Formula, Symmetry, Method, Result
Sc2MoO6, P2/c, ML-DFT-r2SCAN, mean linear thermal expansion at 300 K 7.5 ppm/K
ScNaSrSe2S, C2/m, ML-DFT-r2SCAN, hole mass 0.72 m_e